Output of a DFT surrogate for possibly hypothetical materials

When the CuMg (211) surface [Pm3̄m, No. 221] is calculated with ML-r2SCAN, the electron work function is 3.78 eV. When NiIn3 [Cmcm] is calculated with ML-r2SCAN, the ΔEf is -0.11 eV atom⁻¹.